Surrogate-model predictions

{"formula": "film of Im-3m Ta(111) on R-3m RbHoSe₂(10-14)", "xc": "ML-r²SCAN+rVV10", "remark": "this method failed a lab check: work of separation", "interface separation energy [J/m^2]": 1.42}
{"formula": "film of Fd-3m NdPt₂(100) on P4/nmm LiOH(001)", "xc": "ML-r²SCAN+rVV10", "remark": "this method failed a lab check: work of separation", "interface separation energy [J/m^2]": 0.91}